ML-r²SCAN predicts that Ba1 Mn1 O6 Te1 (P-31c) has a predicted direct-gap volume deformation potential a<sub>V</sub> of -2.88 eV.

ML-r2SCAN+U+rVV10 predicts that As1 H7 N2 O5 W1 (P2<sub>1</sub>) has an elastic constant C<sub>66</sub> of 18.7 GPa.

ML-r²SCAN predicts that Au1 Mn1 Rh1 (Cm) has a ΔH<sub>f</sub> (incl. SOC) of -0.27 eV per atom.

ML-r²SCAN gives Be3 P4 Zn3 (Pmm2) a phonon contribution to the Helmholtz free energy (T = 1000 K) of -273 meV/atom.

ML-r²SCAN gives Ca3Ag3AsSb2 (P-62m) an elastic constant C<sub>33</sub> of 101 GPa.

ML-r²SCAN gives Ag3 Al6 Ga1 (P-3m1) a square root of the mean-square Fermi velocity of 10.4 ×10⁵ m/s.

ML-r2SCAN+rVV10 predicts that Na(110) on In2O3(0001) (corundum structure) (remark: this method failed a lab check) has a min(W<sub>sep</sub>, 2γ_metal) of 0.60 J/m2.

ML-r²SCAN predicts that Co1 N1 O15 Sn12 Sr3 (P3) has a maximum atomic magnetic moment μ<sub>max</sub> of 2.16 Bohr magnetons.

ML-r²SCAN gives Cu2 O9 Pb4 Sc2 (Fmmm) an elastic constant C<sub>12</sub> of 65 GPa.

ML-r²SCAN gives La3CoGa (Cmcm) a D(E<sub>F</sub>) of 0.80 per eV per atom.

ML-r²SCAN predicts that Mn6 Sm1 Sn6 (R-3) has a V/N of 20.3 Å³ per atom.

ML-r²SCAN predicts that Ge1 I4 K1 O24 Pb3 Rb3 (P312) has a mean LO phonon frequency ω<sub>LO</sub> of 36.7 meV.

ML-r2SCAN+U and HSE06 predicts that Cu2CoSiO4 (Pmn21) has a RI of 1.98.

ML-r²SCAN gives a (001) slab of Ag1 La1 O1 Se1 (P4/nmm) a predicted surface bandgap E<sub>g</sub> of 1.25 eV.

ML-r2SCAN+rVV10 and r2SCAN predicts that Ag2 Mg5 Sb4 (I-42m) has an α<sub>e</sub> of 0.268.

ML-r2SCAN+U gives Fe1 Ge1 O12 P3 Zn1 (R3c) a Debye temperature Θ<sub>D</sub> based on the mean phonon frequency ⟨ω⟩ of 958 K.

ML-r²SCAN gives Ni1 Sc6 Si2 (P-62m) a reflectance (λ = 450 nm) of 44.4 %.

ML-r2SCAN with HSE06 band edges predicts that interstitial H in Ca2Ge (Pnma) (in the growth that favours it most) (remark: further charges may be stable) has an E<sub>form</sub> at the VBM (q = +1) of 0.80 eV.

ML-r²SCAN predicts that Ag1 In1 Ni1 S3 (P2<sub>1</sub>2<sub>1</sub>2<sub>1</sub>) has a highest thickness-shear piezoelectric coupling K² of 1.6 %.

ML-r²SCAN predicts that Al2 Pt2 Y1 (I4/mmm) has a smallest principal Drude plasma energy ħω_p of 4.92 eV.

ML-r2SCAN shifted to the HSE06 gap predicts that Cs1 H6 Ir1 K2 (Fm-3m) has a n(589 nm) of 1.84.

ML-r2SCAN+rVV10 with HSE06 band edges gives the F-43m indium antimonide (110)/P4<sub>2</sub>/mnm tin dioxide (100) interface, coincidence cell 2 a barrier height for electrons going from SnO<sub>2</sub> to InSb of 0.39 eV.

ML-r2SCAN+rVV10 predicts that Mo1 P1 S7 Sb1 W1 (Imm2) has a longitudinal acoustic velocity of 3.50 km/s.

ML-r2SCAN+rVV10 and r2SCAN predicts that Au1 H4 O4 Rb1 (C2/m) has a frequency of the most intense IR-active phonon of 3449 1/cm.